Surrogate-model predictions

estimated HSE06 run on α-Al2O3 (R-3c), nearest-neighbour pair of substitutional Li on the Al site and the C_O substitutional defect finished: charge-conserving binding energy for C_O(+6) + Li_Al(-1) → C_O–Li_Al(+5) = 4.95 eV